# ML estimates for real and hypothetical materials

* amorphous GaGeAsS (atomic ratio Ga:Ge:As:S = 11:24:19:46): ML-DFT-HSE06 (remark: a learned potential made the glass) predicted bandgap without tail states 2.18 eV
* amorphous GaTeS (atomic ratio Ga:Te:S = 34:14:52): ML-DFT-HSE06 (remark: a learned potential made the glass) predicted bandgap without tail states 2.21 eV
* amorphous GaGeAsSe (atomic ratio Ga:Ge:As:Se = 6:9:20:65): ML-DFT-HSE06 (remark: a learned potential made the glass) predicted bandgap without tail states 2.23 eV
* amorphous Si–Sc–Ti–O–N (24.5 at.% Si, 7.2 at.% Sc, 6 at.% Ti, 43 at.% O and 19.3 at.% N): ML-DFT-r2SCAN (remark: a learned potential made the glass) predicted bandgap energy with band tails included 2.20 eV
* amorphous SiAsSeS (atomic ratio Si:As:Se:S = 15:26:18:41): ML-DFT-HSE06 (remark: a learned potential made the glass) predicted bandgap without tail states 2.80 eV
* amorphous GeSe (atomic ratio Ge:Se = 31:69): ML-DFT-HSE06 (remark: a learned potential made the glass) predicted bandgap without tail states 2.29 eV
* amorphous Sc16.2Si15Mg7.3O61.5: ML-DFT-HSE06 (remark: a learned potential made the glass) predicted bandgap energy with band tails included 5.49 eV
* amorphous Al17.7Mg14.4Si9O58.9: ML-DFT-r2SCAN (remark: a learned potential made the glass) predicted bandgap energy with band tails included 4.04 eV
* amorphous Al15Si12La10.5O62.4: ML-DFT-r2SCAN (remark: a learned potential made the glass) predicted bandgap energy with band tails included 4.35 eV
* amorphous SiSbSeS (atomic ratio Si:Sb:Se:S = 5:17:67:11): ML-DFT-HSE06 (remark: a learned potential made the glass) predicted bandgap without tail states 1.78 eV
* amorphous Si23.6Ti8.1La2O66.3: ML-DFT-HSE06 (remark: a learned potential made the glass) predicted bandgap energy with band tails included 4.82 eV
* amorphous Si15Ta13.1Sr4.6O67.3: ML-DFT-HSE06 (remark: a learned potential made the glass) predicted bandgap energy with band tails included 5.03 eV
* amorphous Sb27As9Te43Se21: ML-DFT-HSE06 (remark: a learned potential made the glass) predicted bandgap without tail states 1.34 eV
* amorphous As9Se91: ML-DFT-HSE06 (remark: a learned potential made the glass) predicted bandgap without tail states 2.19 eV
* amorphous Ge–Al–Ta–O–N (22.06 at.% Ge, 16.55 at.% Al, 0.79 at.% Ta, 40 at.% O and 20.61 at.% N): ML-DFT-HSE06 (remark: a learned potential made the glass) predicted bandgap energy with band tails included 3.69 eV
* amorphous Al54Si30Ta16 oxide: ML-DFT-r2SCAN (remark: a learned potential made the glass) predicted bandgap energy with band tails included 3.92 eV